According to ML-r²SCAN+rVV10, Fm-3m NiSi2(111) on Cmcm AgCuS(001) (remark: this method failed a lab check) has a work of separation of 1.53 J/m².
According to ML-r2SCAN, Ta₁₅VMo₅C₁₁ (P31m, #157) has an estimated band gap of 0.00 eV.
At the ML-HSE06 with spin-orbit coupling where it matters, over all directions level, Sr₃Y₂O₆ (I4/mmm, #139) (carriers: electrons) shows a mean electron mass of 0.62 m_e.
At the ML-r2SCAN level, SrHg₂As₂ (P1, #1) shows an electronic permittivity of 15.6.
According to ML-HSE06, the (010) surface of SrCeO4 (C2/c) (from the bulk band edges) has an ionization energy of 5.97 eV.
According to ML-r2SCAN, Tl₃NbO₄ (P6₃, #173) has an electronic permittivity of 4.48.
At the ML-r2SCAN level, the Co2Si-type Ni₂Ge(001) surface shows a surface energy of 1.63 J/m2.
According to ML-r²SCAN with HSE06 band edges, tungsten carbide/cadmium telluride (110) (remark: this method failed a lab check) has an electron barrier of -0.05 eV.
According to an ML model of a dielectric-dependent hybrid + spin-orbit coupling, the BaHf₀.₂₅Ti₀.₇₅O₃/LaAl₀.₂₅Lu₀.₇₅O₃ heterojunction, (001) orientation, at the in-plane lattice constant of PbSnO₃ (remark: this method failed a lab check) has an electron barrier from the first layer into the second of 3.37 eV.
At the ML-r²SCAN with HSE06 band edges level, N on Sb's site in Y3Cu3Sb4 (I-43d) (in the growth that favours it most) (remark: further charges may be stable) shows a formation energy with Fermi level in mid gap of 3.92 eV.
At the ML-HSE06 + spin-orbit coupling level, the Si₀.₀₃₁₂₅Ge₀.₉₆₈₇₅/Zn₀.₈₁₂₅Cd₀.₁₂₅Mg₀.₀₆₂₅S₀.₁₂₅Se₀.₈₇₅ heterojunction, (001) orientation, at the in-plane lattice constant of GaAs (remark: this method failed a lab check) shows an electron barrier from the first layer into the second of -0.03 eV.
At the ML-r²SCAN+rVV10 level, La₂Au₂S₅Cl₂F₄ (C2/m, #12) shows a hole mass of 1.67 m_e.